Calculated results with some random noise added

At the approximate HSE06 level, the H interstitial next to a single Fe atom replacing Ga in wurtzite GaN shows a E(+1/0) − E_VBM of 1.78 eV.

At the approximate HSE06 level, carbon at an oxygen site next to tungsten substituting for hafnium in monoclinic HfO2 (P21/c) (remark: C_O–W_Hf can rearrange into a lower defect) shows a transition level above valence band (-2/-3) of 5.76 eV.

At the approximate HSE06 level, the first-neighbour pair formed by an empty Zr lattice site and the Si_Zr substitutional defect in baddeleyite (ZrO2) (remark: the host may rearrange around Si_Zr–v_Zr(0); Si_Zr–v_Zr(-4) may not be converged) shows a 0/-4 thermodynamic level (from VBM) of 1.67 eV.